Machine-learned estimates follow: all values approximate what the named method would give, and none is a calculation or measurement. Some random noise has been added.

The work of separation for Ba(110) bonded to LaB6(111) (calcium hexaboride structure) with a sheet density of 8.7e14 H atoms per cm² in between (remark: not checked against measurements), according to ML-predicted r2SCAN, is 0.69 J/m2.
Here the work of separation (relaxed, with the impurity staying on whichever surface gives the lower energy) for the Sn(100)/TiSi2(001) (C49 structure) interface after the addition of Cl at an areal density of 13.7 nm^-2 (remark: not checked against measurements) is given by ML-predicted r2SCAN as about 0.9 J/m².
Note on the Ru(0001)/tugarinovite-type MoO2(100) stack with C impurities at 1.1e15 cm⁻² between the layers (remark: this method has passed no lab check, and failed one on pairs that react): work of separation after relaxation with ML-predicted r2SCAN+rVV10 is about 1.4 J/m2.
The ML-predicted r2SCAN+rVV10 prediction for the work of separation (relaxed, with the impurity staying on whichever surface gives the lower energy) of the CuPd(110)/VN(001) (rock salt structure) boundary decorated with 13.3 atoms/nm² of O (remark: this method has passed no lab check, and failed one on pairs that react) is 0.62 J/m².
Note on Na(110) in contact with bixbyite-type Sc2O3(110) across an interface containing a sheet density of 1.2e15 H atoms per cm² (remark: this method failed a lab check: a work of adhesion's change between two substrates): relaxed interfacial work of separation with ML-predicted r2SCAN+rVV10 is 0.9 J/m².
The ML-predicted r2SCAN+rVV10 data give the relaxed interfacial work of separation for the Cu(111)/MoO3(100) (molybdite structure) boundary decorated with Cl at 1/2 monolayer coverage (remark: this method failed a lab check: a work of adhesion's change between two substrates) as 0.38 J/m².
ML-predicted r2SCAN+rVV10 predicts the relaxed interfacial work of separation for Au(001) on bixbyite-type In2O3(110) with 0.89 ML of S trapped beneath the film (remark: this method failed a lab check: a work of adhesion's change between two substrates) to be 0.74 J/m².
In this work, the impurity-modified work of separation for the Pt(001)/GaPO4(01-12) (berlinite structure) interface with 8.9e14 atoms/cm² of B (remark: this method failed a lab check: a work of adhesion's change between two substrates) at the ML-predicted r2SCAN+rVV10 level is about 1.3 J/m².
The ML-predicted r2SCAN+rVV10 value of the work of separation (relaxed, with the impurity staying on whichever surface gives the lower energy) for a layer of CuAu(101) on a substrate of Ti-ended TiB2(0001) (aluminium diboride structure) with an amount of S equivalent to 0.44 ML sandwiched between them (remark: this method has passed no lab check, and failed one on pairs that react) is 0.62 J/m2.
Going by ML-predicted r2SCAN+rVV10, the work of separation for Au(001) on ZrSiO4(101) (zircon structure) with H impurities at 1.1e15 cm⁻² between them (remark: this method failed a lab check: a work of adhesion's change between two substrates) should be 0.62 J/m².
The predicted impurity-modified work of separation for the Cr(110)/WB(112) (α-MoB structure) interface after the addition of 0.58 ML of Ti (remark: not checked against measurements), using ML-predicted r2SCAN, is 3.78 J/m².
For a system consisting of Bi(0001) in contact with CoSi2(110) (fluorite structure) across an interface containing 9.2e14 Cl atoms per square centimetre (remark: this method has passed no lab check, and failed one on pairs that react), the ML-predicted r2SCAN+rVV10 relaxed work of separation (cost per unit area of detaching the film, with the impurity on the more favourable face) is about 0.48 J/m².
Q: What is the ML-predicted r2SCAN work of separation (relaxed separated slabs minus the joined interface, per unit area, with the impurity on its preferred side) for the Os(0001)/W-ended WC(0001) (tungsten carbide structure) interface after the addition of F at a dose of 1.3e15 cm^-2 (remark: not checked against measurements)? A: about 0.26 J/m².
The value we adopt for the ML-predicted r2SCAN+rVV10 work of separation (relaxed, with the impurity staying on whichever surface gives the lower energy) of Bi(0001) in contact with Al-ended V2AlC(0001) (211 MAX structure) across an interface containing 9.6e14 B atoms per square centimetre (remark: this method has passed no lab check, and failed one on pairs that react) is 0.4 J/m².
System: Au(111) on IrO2(110) (rutile structure) with S at a dose of 4.2e14 cm^-2 between them (remark: not checked against measurements); functional: ML-predicted r2SCAN; work of separation: 0.4 J/m².
Next is the Rh(111)/wurtzite-type ZnO(10-10) boundary decorated with N at a dose of 3.0e14 cm^-2 (remark: not checked against measurements), where ML-predicted r2SCAN puts the relaxed work of separation (cost per unit area of detaching the film, with the impurity on the more favourable face) at about 0.9 J/m².
For an overlayer of Ag(111) on rutile-type IrO2(100) with S at 7.1 atoms per nm² at the buried interface (remark: not checked against measurements), the film-substrate work of separation (including relaxation, with the impurity remaining on the surface where it is more stable) at the ML-predicted r2SCAN level of theory is about 0.7 J/m².
Using ML-predicted r2SCAN+rVV10, we find that the separation energy per unit area (after relaxation, impurity kept on the side that minimizes the energy) for La(001) bonded to Hf-ended orthorhombic perovskite-type SrHfO3(101) with Cl at an areal density of 2.3 nm^-2 in between (remark: this method failed a lab check: a work of adhesion's change between two substrates) is 1.55 J/m2.
